Estimates, from a fitted model

ML-estimated longitudinal sound speed [km·s⁻¹]
Al2BO is 9.2
Tb4Sb2CO7 is 4.69
Cs3AsMo3H4O15 is 3.33
TbSe4 is 3.41
fluorine is 2.49
Dy4MgCd is 3.30
Cu2NiS5 [Cmcm] is 5.3
ZrMoB is 6.5
Ga8Ir is 4.13
Li2CuSe3 is 3.62
Al0.64Ga0.36 is 5.2
SrY2Ge3O10 is 5.9
ZrTa2 is 3.88
CsN10 is 3.19
Cr2GeSe4 is 4.02
Ir0.6Zn0.4 is 4.61
MnNi0.07Cu0.93Sb is 4.19
SrAgCs9Sb4 is 2.24
GePtS is 5.00
BaFe1.5Co0.5As2 is 4.45